1. tetragonal CuGa3P2Se2 [P-4m2], (103) facet, from the bulk band edges: ML-HSE06 valence band maximum below the vacuum level 5.4 eV
2. grossite (CaAl4O7), (110) facet, from the bulk band edges: ML-r²SCAN valence band maximum below the vacuum level 6.3 eV